At the ML-r2SCAN level, Rb3OsH7 in P42/mnm shows a predicted band gap of 2.48 eV.

According to ML-r2SCAN, BaSrLaBiO6 in P222 has an ε(0) of 21.7.

At the ML-r2SCAN level, Hf2Si on AlGaAs2(110) shows an areal energy density of the interface of 0.90 J m⁻².

At the ML model of a learned potential level, melt-quenched amorphous Y0.48Si0.29Al0.23O1.645 shows a volumetric mass density of 3.96 g/cm3.

At the ML-r2SCAN+rVV10 with HSE06 band edges level, a hexagonal Ti2AlN(0001) contact on cubic SrSe(100) (remark: this method failed a lab check) shows an n-type Schottky barrier height of 0.06 eV.

At the ML-r2SCAN level, ZrTi2Al7Co43Ni7 in P4/m shows a shear modulus G of 82 GPa.

According to ML-r2SCAN, FeGe on a ZnO(0001) substrate has an areal energy density of the interface of 1.58 J m⁻².

At the ML-r2SCAN level, a (112)-oriented surface of LaAu2B2C in I4/mmm shows a work function φ of 3.70 eV.

According to ML-r2SCAN+rVV10, melt-quenched amorphous La0.76Zr0.24O1.62 (remark: a learned potential made the glass) has a formation energy of -3.70 eV atom⁻¹.

According to ML-r2SCAN, Ba3Sr9Sn12Sb4Pd8 in C2/m has a formation enthalpy of -0.85 eV atom⁻¹.

At the ML-r2SCAN+rVV10 level, melt-quenched amorphous In0.77Ge0.12Al0.11O1.56 (remark: a learned potential made the glass) shows a volumetric mass density of 6.28 g/cm3.

At the ML-r2SCAN+U level, Mg2RuO4 in Ia-3 (remark: without LO-TO splitting) shows a maximum zone-center phonon frequency (no LO-TO splitting) of 679 1/cm.

At the ML-r2SCAN level, a (110)-oriented surface of RbBaMg6Bi5 in Ia-3 shows a surface energy per unit area of 0.42 J m⁻².

According to ML-r2SCAN+rVV10, a neutral Zn vacancy in Zr2AgZnSb2 in P-6m2 (Zn-rich) has an energy of formation of 0.43 eV.

At the ML-r2SCAN level, Y4Co4Ga in C2/m shows an incompressibility of 77 GPa.

According to an ML model of the bands' velocities (r2SCAN, with PBEsol's spin-orbit correction), TiV7 in P-6m2 has a Drude plasma frequency calculated with r2SCAN of 3.78 eV.

According to ML-r2SCAN, a (213)-oriented surface of BaPtSe3 in I4/mcm (from the bulk band edges) has a VBM depth below vacuum of 4.91 eV.

According to ML-r2SCAN, Ca3LaGaSb4 in Pmmm has a predicted band gap of 0.00 eV.

According to ML-r2SCAN+rVV10, GeTe5 in C2/m has a formation enthalpy of 0.05 eV atom⁻¹.

According to ML-r2SCAN, a neutral tantalum vacancy defect (VTa) in Ta5Zr22 in Fdd2 (Ta-rich) has an energy of formation of 2.00 eV.

At the ML-r2SCAN with HSE06's shift level, melt-quenched amorphous Si0.6B0.25La0.15O1.8 (remark: a learned potential made the glass; this method failed a lab check) shows a predicted optical band gap (Tauc) of 6.67 eV.

At the ML-r2SCAN with HSE06 band edges level, O vacancy in Ba3MgNb2O9 in P-3m1 (remark: further charges may be stable) shows a (+/0) CTL above the VBM of 3.97 eV.

At the ML-r2SCAN level, BaGe2B2O8 in Pnma shows an ε(0) of 7.7.

According to ML-RPBE, a (110)-oriented surface of LaCo2Sb2 in I4/mmm has an E_ads(C) from RPBE of 2.74 eV.

According to ML-r2SCAN+rVV10, tetragonal Hf5Te4(100)/orthorhombic Cr3C2(001) (remark: this method failed a lab check) has a work of separation per unit area of 1.96 J m⁻².

At the ML-r2SCAN+D3 level, melt-quenched amorphous Ge0.35Si0.18Se0.31S0.16 (remark: a learned potential made the glass) shows a formation energy of -0.17 eV atom⁻¹.

At the ML-r2SCAN+rVV10 with HSE06 band edges level, a monoclinic NbTe2(10-1) contact on rhombohedral Al2O3(0001) (remark: this method failed a lab check) shows an n-type Schottky barrier height of 5.58 eV.

At the ML-r2SCAN+rVV10 level, tetragonal FePd(001)/orthorhombic TiGe2(111) (remark: this method failed a lab check) shows a work of separation per unit area of 3.37 J m⁻².

According to ML-r2SCAN, a neutral Si vacancy in Pd3Si in Pnma (Si-rich) has an energy of formation of 2.99 eV.

At the ML-r2SCAN+rVV10 with HSE06 band edges level, cubic K2Te(111) on top of cubic Mg2Si(111) shows a band offset VBM(film) − VBM(substrate) of -2.09 eV.

According to ML-r2SCAN+rVV10, ScZrCoSi2 in C2/m has a predicted band gap of 0.00 eV.

According to ML-r2SCAN+rVV10, the HfNCl bilayer (remark: this method failed a lab check) has a separation energy per unit area of 0.251 J m⁻².